# Approximate values from a learned model for known or invented materials

Calculations on the (211) surface of Mg2Ir5ZnGe2 in P4/mbm with an ML model of the study of adsorption in HSE06 (starting from r2SCAN's structures) yield a HSE06 adsorption energy of O of 0.04 eV.